Estimates for ideal, clean interfaces

ML-estimated r²SCAN+rVV10 gives a Cu$_2$SnTe$_3$(010)/rhombohedral LaAlO$_3$(11$\bar{2}$0) junction (remark: this method failed a lab check: work of separation) a work of separation W$_{sep}$ of 0.62 J m-2. ML-estimated r²SCAN+rVV10 predicts that Pm-3m TbZn(110) on P213 PtAl(110) has a work of separation W$_{sep}$ of 3.33 J m-2. ML-estimated r²SCAN+rVV10 gives a GaAs(100)/PbClF(001) junction a work of separation W$_{sep}$ of 0.5 J m-2. ML-estimated r²SCAN+rVV10 predicts that α-cristobalite-type SiO$_2$(111) covered by Au(001) (remark: this method failed a lab check: a work of adhesion's change between two substrates) has a work of separation W$_{sep}$ of 0.68 J m-2. ML-estimated r²SCAN+rVV10 gives P63/mmc WB2(0001) on F-43m InAs(111)A (remark: this method failed a lab check: work of separation) a work of separation W$_{sep}$ of 2.89 J m-2. ML-estimated r²SCAN+rVV10 predicts that a RbCl(100)/GaSe(0001) [P6$_3$/mmc] junction has a work of separation W$_{sep}$ of 0.21 J m-2. ML-estimated r²SCAN+rVV10 predicts that a NbRu(110)/FePt(101) junction has a work of separation W$_{sep}$ of 4.48 J m-2. ML-estimated r²SCAN+rVV10 gives a Cr$_3$C(010)/TaNi$_3$(100) junction a work of separation W$_{sep}$ of 5.58 J m-2. ML-estimated r²SCAN+rVV10 gives Os(0001) on MoO2(010) (tugarinovite structure) (remark: this method has passed no lab check, and failed one on pairs that react) a work of separation W$_{sep}$ of 2.1 J m-2. ML-estimated r²SCAN+rVV10 gives a LuNiSb(110)/TlBr(110) junction a work of separation W$_{sep}$ of 1.19 J m-2. ML-estimated r²SCAN+rVV10 predicts that an AlSb(110)/Sr$_3$P$_2$O$_8$(01$\bar{1}$2) junction has a work of separation W$_{sep}$ of 0.54 J m-2. ML-estimated r²SCAN+rVV10 predicts that a PrCd(110)/AgCuS(110) junction (remark: this method failed a lab check: work of separation) has a work of separation W$_{sep}$ of 2.28 J m-2. ML-estimated r²SCAN+rVV10 predicts that a Ti$_4$O$_5$(001)/V$_3$Si(100) junction has a work of separation W$_{sep}$ of 3.2 J m-2. ML-estimated r²SCAN+rVV10 gives a ThRh$_3$(110)/Bi(0001) junction a work of separation W$_{sep}$ of 2.68 J m-2. ML-estimated r²SCAN+rVV10 gives a VN(100)/Ir$_2$Si(001) junction a work of separation W$_{sep}$ of 1.96 J m-2. ML-estimated r²SCAN+rVV10 gives a ZrH$_2$(101)/SrMg(111) junction a work of separation W$_{sep}$ of 1.61 J m-2. ML-estimated r²SCAN+rVV10 gives a PtGe(101)/YPd$_3$(110) junction a work of separation W$_{sep}$ of 2.93 J m-2. ML-estimated r²SCAN+rVV10 predicts that a V$_3$Sb(100)/LaTe(100) junction has a work of separation W$_{sep}$ of 1.56 J m-2. ML-estimated r²SCAN+rVV10 gives P6/mmm AlB2(0001) on Fm-3m CaS(100) (remark: this method failed a lab check: work of separation) a work of separation W$_{sep}$ of 0.58 J m-2. ML-estimated r²SCAN+rVV10 predicts that a Hf$_3$Si$_2$(110)/ZrTe(10$\bar{1}$0) junction has a work of separation W$_{sep}$ of 2.1 J m-2. ML-estimated r²SCAN+rVV10 gives a KAgO(110)/Ge$_2$As$_2$Te$_5$(0001) junction a work of separation W$_{sep}$ of 0.35 J m-2. ML-estimated r²SCAN+rVV10 gives a PtAs$_2$(100)/SnF$_3$(100) junction a work of separation W$_{sep}$ of 0.5 J m-2. ML-estimated r²SCAN+rVV10 predicts that Fd-3m LaPt2(111) on Fm-3m Cs2GeF6(111) (remark: this method failed a lab check: work of separation) has a work of separation W$_{sep}$ of 0.65 J m-2. ML-estimated r²SCAN+rVV10 gives a Th(100)/SiO$_2$(101) [P4$_1$2$_1$2] junction (remark: this method failed a lab check: work of separation) a work of separation W$_{sep}$ of 2.68 J m-2.